Task: estimate the ML-r2SCAN meta-GGA result for a dilute Si solute in fcc rubidium.
Answer: enthalpy of solution from the pure element 0.98 eV

Task: estimate the ML-HSE06 hybrid DFT result for SrGa2SO6 (C2/c).
Answer: high-frequency dielectric constant 2.95

Q: What does ML-r2SCAN meta-GGA give for Fr3YbF6 (R-3m) (remark: without LO-TO splitting)?
A: The maximum zone-center phonon frequency (no LO-TO splitting) is 434 1/cm.

Task: estimate the ML model of a dielectric-dependent hybrid + spin-orbit coupling result for the BaTiO3/Ca0.5Pb0.5SnO3 heterojunction, pseudomorphic on KNbO3(001) (remark: this method failed a lab check).
Answer: Ev(first layer) - Ev(second layer) -0.48 eV

Task: estimate the ML-r2SCAN meta-GGA result for CuAsF6 (C2/m).
Answer: CBM effective mass 0.74 m₀

Task: estimate the ML-r2SCAN+rVV10 with HSE06 band edges result for a Hf-for-Bi substitution (Hf_Bi) in BiInTeS2 (P2_1/m) (at the allowed chemical potentials that minimize its formation energy) (remark: further charges may be stable).
Answer: defect formation energy with EF halfway between the VBM and CBM 0.61 eV

Q: What does ML-HSE06 hybrid DFT give for LiAsWN2O10 (P2/c)?
A: The estimated bandgap energy is 4.62 eV.

Q: What does ML-r2SCAN+rVV10 give for a PbSe(100)/ZnGa2S4(100) stack (remark: this method failed a lab check)?
A: The work of separation is 0.23 J m⁻².

Task: estimate the ML-RPBE result for a (0001)-oriented surface of TaPt3 (P-6m2).
Answer: DFT-RPBE adsorption energy E_ads of N 0.29 eV

Task: estimate the ML-r2SCAN meta-GGA result for Sb and Zn on each other's sites in ZnSb2(V2O7)3 (P2_1/c) (charge: 0).
Answer: ΔE for site exchange of a nearby atom pair 1.32 eV

Task: estimate the ML-HSE06 + spin-orbit coupling result for the Hg0.3125Mg0.6875S0.625Te0.375/In0.0625Al0.25Ga0.6875As0.375Sb0.625 heterojunction, pseudomorphic on Al0.375Ga0.625Sb(001) (remark: this method failed a lab check).
Answer: Ev(first layer) - Ev(second layer) -1.09 eV

Task: estimate the ML-r2SCAN meta-GGA result for BeTc on amorphous Al2O3 (remark: a learned potential made the glass).
Answer: ideal work of separation with unrelaxed surfaces 2.51 J m⁻²

Task: estimate the ML-r2SCAN meta-GGA result for PrHoMo4O14F2 (P2/c).
Answer: total (electronic + ionic) dielectric constant 12.7

Q: What does ML-r2SCAN with HSE06's shift give for amorphous (Ta0.85Nb0.15)2O5 (remark: a learned potential made the glass; this method failed a lab check)?
A: The estimated Tauc band gap is 4.48 eV.

Q: What does ML-r2SCAN+rVV10 give for Pd4PAsTe2 (P2/m)?
A: The shear modulus G is 23.1 GPa.

Task: estimate the ML-r2SCAN meta-GGA result for Al and Ni on each other's sites in Ni3Al4 (Ia-3d) (charge: 0).
Answer: ΔE for site exchange of a nearby atom pair 2.31 eV